Estimated by a model fitted to DFT

{"formula": "Cmcm Ta3N5(110)/P6_3mc ZnO(11-20) junction", "xc": "ML-predicted r²SCAN+rVV10", "work of separation W_sep [J/m^2]": 1.6}
{"formula": "P6_3/mmc Ti2AlC(0001)/Fd-3m LaPt2(111) junction", "xc": "ML-predicted r²SCAN+rVV10", "work of separation W_sep [J/m^2]": 3.31}
{"formula": "P4/mmm TiAl(101)/Pm-3m LuPd(100) junction", "xc": "ML-predicted r²SCAN+rVV10", "work of separation W_sep [J/m^2]": 3.13}
{"formula": "Re(0001) in contact with scheelite-structured SrMoO4(112)", "xc": "ML-predicted r²SCAN+rVV10", "remark": "this method failed a lab check: a work of adhesion's change between two substrates", "work of separation W_sep [J/m^2]": 0.83}
{"formula": "P6_3/mmc MoSe2(0001)/P6_3/mmc MgMoN2(0001) junction", "xc": "ML-predicted r²SCAN+rVV10", "work of separation W_sep [J/m^2]": 1.09}
{"formula": "P6/mmm YGa2(0001)/Cmcm SnSe(010) junction", "xc": "ML-predicted r²SCAN+rVV10", "remark": "this method failed a lab check: work of separation", "work of separation W_sep [J/m^2]": 1.67}
{"formula": "R-3m CuAlO2(11-20)/Cmc2_1 Ge2ON2(100) junction", "xc": "ML-predicted r²SCAN+rVV10", "work of separation W_sep [J/m^2]": 1.72}
{"formula": "Fd-3m SrPd2(111)/P2_1/c MoO2(10-1) junction", "xc": "ML-predicted r²SCAN+rVV10", "work of separation W_sep [J/m^2]": 1.9}
{"formula": "P4/mbm V3B2(100)/Cmcm Hf3AlN(021) junction", "xc": "ML-predicted r²SCAN+rVV10", "work of separation W_sep [J/m^2]": 4.88}
{"formula": "Pm-3m SrMg(110)/P4_2/nmc HfO2(100) junction", "xc": "ML-predicted r²SCAN+rVV10", "remark": "this method failed a lab check: work of separation", "work of separation W_sep [J/m^2]": 1.21}
{"formula": "Cmce LaOS(201)/I-4 InPS4(100) junction", "xc": "ML-predicted r²SCAN+rVV10", "work of separation W_sep [J/m^2]": 0.38}
{"formula": "P2_12_12_1 BeO2H2(001)/Pnnm CaBr2(110) junction", "xc": "ML-predicted r²SCAN+rVV10", "work of separation W_sep [J/m^2]": 0.55}
{"formula": "P6/mmm LaGa2(0001)/Cmcm ZrSi2(001) junction", "xc": "ML-predicted r²SCAN+rVV10", "work of separation W_sep [J/m^2]": 2.11}
{"formula": "P-6m2 ZrTe(10-10) on I41/a CaMoO4(101)", "xc": "ML-predicted r²SCAN+rVV10", "remark": "this method failed a lab check: work of separation", "work of separation W_sep [J/m^2]": 0.34}
{"formula": "R-3m KLaS2(10-11)/Fm-3m Na2S(111) junction", "xc": "ML-predicted r²SCAN+rVV10", "work of separation W_sep [J/m^2]": 0.38}
{"formula": "Cmcm CaAg(001) on Cmcm YSi(001)", "xc": "ML-predicted r²SCAN+rVV10", "work of separation W_sep [J/m^2]": 1.41}
{"formula": "F-43m GaP(111)B/Fm-3m CdF2(111) junction", "xc": "ML-predicted r²SCAN+rVV10", "work of separation W_sep [J/m^2]": 0.85}
{"formula": "Pm-3n V3Ge(100)/P4/mcc TaTe4(100) junction", "xc": "ML-predicted r²SCAN+rVV10", "work of separation W_sep [J/m^2]": 2.46}
{"formula": "I4/mmm NbGa3(001)/I-42m Cu2ZnSiTe4(001) junction", "xc": "ML-predicted r²SCAN+rVV10", "remark": "this method failed a lab check: work of separation", "work of separation W_sep [J/m^2]": 1.33}
{"formula": "La(111) in contact with CuAl2-structured Ta2B(101)", "xc": "ML-predicted r²SCAN+rVV10", "remark": "this method has passed no lab check, and failed one on pairs that react", "work of separation W_sep [J/m^2]": 3.1}
{"formula": "I-43d Y2C3(100) on I4/mmm ZrAl3(001)", "xc": "ML-predicted r²SCAN+rVV10", "work of separation W_sep [J/m^2]": 2.31}
{"formula": "Fm-3m Co(110) on Pm-3n Mo3Ga(111)", "xc": "ML-predicted r²SCAN+rVV10", "work of separation W_sep [J/m^2]": 5}
{"formula": "P6/mmm LaGa2(10-11)/P6_3/mmc Nb2GaC(0001) junction", "xc": "ML-predicted r²SCAN+rVV10", "work of separation W_sep [J/m^2]": 3.16}
{"formula": "TiAl(101) on YB6(111) (calcium hexaboride structure)", "xc": "ML-predicted r²SCAN+rVV10", "remark": "this method has passed no lab check, and failed one on pairs that react", "work of separation W_sep [J/m^2]": 3.08}
{"formula": "Pnma Ni2Ge(100) on P-1 HfZrO4(001) [baddeleyite (001)]", "xc": "ML-predicted r²SCAN+rVV10", "remark": "this method failed a lab check: work of separation", "work of separation W_sep [J/m^2]": 1.43}
{"formula": "P-6m2 ZrTe(10-10)/P6/mmm YSi2(10-11) junction", "xc": "ML-predicted r²SCAN+rVV10", "work of separation W_sep [J/m^2]": 0.61}
{"formula": "C2/m Al2O3(100) on Fm-3m RbF(100)", "xc": "ML-predicted r²SCAN+rVV10", "work of separation W_sep [J/m^2]": 0.63}
{"formula": "Fm-3m SrTe(100) on P42/nmc HfO2(100)", "xc": "ML-predicted r²SCAN+rVV10", "work of separation W_sep [J/m^2]": 0.66}
{"formula": "Pnma ZrPtGe(001)/Pm-3n Mo3Ga(111) junction", "xc": "ML-predicted r²SCAN+rVV10", "work of separation W_sep [J/m^2]": 4.35}
{"formula": "R-3c Ni3C(10-14) on C2/m Nb2Se(100)", "xc": "ML-predicted r²SCAN+rVV10", "work of separation W_sep [J/m^2]": 2.86}
{"formula": "Pm-3m VTc(100)/Fm-3m Cu(100) junction", "xc": "ML-predicted r²SCAN+rVV10", "work of separation W_sep [J/m^2]": 3.46}
{"formula": "Pm-3m TiRu(100) on I41/amd Zr9S2(001)", "xc": "ML-predicted r²SCAN+rVV10", "work of separation W_sep [J/m^2]": 5.28}